Read every value below as a machine-learned estimate of what the stated method would give, not as a calculation or measurement. Some random noise has been added.

In the case of one C atom in place of a host Sb atom next to an extra S atom between lattice sites in GaSb, the neutral-pair binding energy from surrogate HSE06 is 1.27 eV.
Going by surrogate HSE06, the pair binding strength (energy by which the neutral pair lies below its separate neutral constituents) for the first-neighbour pair formed by Sb occupying one Ge site and Y occupying one Si site in SiGe, ordered as zinc blende (the real alloy is random) should be about 1.96 eV.
In surrogate r2SCAN, the segregation energy (best interface site versus semiconductor bulk, negative values favour pile-up) associated with an interface between Hf5Ge3 and Ge(111) containing the Bi_Ge substitutional defect (remark: an idealized interface) is -0.79 eV.
What does surrogate r2SCAN give for the relaxed work of separation of the Al(111)/Nb-ended NbB2(0001) (aluminium diboride structure) stack with F impurities at 1.0e15 cm⁻² between the layers (remark: not checked against measurements)? 0.4 J/m2.
Here the separation energy per unit area (after relaxation, impurity kept on the side that minimizes the energy) for a layer of Na(110) on a substrate of polar orthorhombic hafnia-type ZrO2(210) with 6.9 atoms of O per square nanometre sandwiched between them (remark: not checked against measurements) is given by surrogate r2SCAN as 0.54 J/m².
Note on an extra O atom between lattice sites bound to a vacancy with two C on neighbouring lattice sites in silicon: trapping energy (energy released when the neutral cluster binds one more neutral interstitial) with surrogate HSE06 is 2.82 eV.
Using surrogate HSE06, we find that the defect binding energy (pair and separate parts all uncharged, positive means bound) for the nearest-neighbour pair of S on the O sublattice and Si occupying one Al site in θ-Al2O3 is 0.2 eV.
The surrogate r2SCAN data give the separation energy per unit area (after relaxation, impurity kept on the side that minimizes the energy) for Rh(111) on LiNbO3(11-20) (lithium niobate structure) with 1.1e15 atoms/cm² of H trapped beneath the film (remark: not checked against measurements) as 0.22 J/m2.
Note on the Li interstitial at the plane of contact between Rh2Sn and Si(111) (remark: an idealized interface): segregation energy with surrogate r2SCAN is about -1.3 eV.
The relaxed separation work obtained with surrogate r2SCAN for an overlayer of Ta(110) on LiYF4(101) (scheelite structure) with an amount of O equivalent to 0.17 ML at the buried interface (remark: not checked against measurements) is 0.5 J/m².
When a layer of Sb(0001) on a substrate of C-ended W2C(110) (ζ-Fe2N structure) with S at 1.12 monolayer coverage sandwiched between them (remark: not checked against measurements) is treated with surrogate r2SCAN, the relaxed film-substrate work of separation is about 0.08 J/m².
Q: What is the surrogate r2SCAN relaxed film-substrate work of separation for SrMoO4(001) (scheelite structure) coated with Zn(0001), with a sheet density of 1.1e15 O atoms per cm² at the boundary (remark: not checked against measurements)? A: 0.07 J/m².
In the case of substitutional Re on the C site with an extra Cu atom between lattice sites as its nearest neighbour in C, the neutral-pair binding energy (positive when the pair is more stable than its separate neutral parts) from surrogate HSE06 is 4.35 eV.
At the surrogate HSE06 level, the pairwise binding energy for SiGe, ordered as zinc blende (the real alloy is random) with a single H interstitial sitting right next to interstitial Fe (remark: all defects neutral) is 1.6 eV.
Surrogate HSE06 puts the defect-pair binding energy (all species neutral, positive for attraction) for AlAs (F-43m) containing Sc substituting for Al and the Ge-on-Al substitution as nearest neighbours at 0.6 eV.
For the minimum segregation energy (interface minus semiconductor interior, at the most favourable site) of a single P atom replacing Si at the boundary between Si(111) and a film of Pt2Si (remark: an idealized interface), surrogate r2SCAN yields -0.7 eV.
System: Li at an interstitial site at an interface site in the V3Ge/Si(111) stack (remark: an idealized interface); functional: surrogate r2SCAN; segregation energy: -0.44 eV.
Checked the surrogate HSE06 binding energy (separated minus paired, all defects neutral) for the 1NN complex of the Ga_Cu substitutional defect with a single S interstitial in cuprite Cu2O and got 2.59 eV.
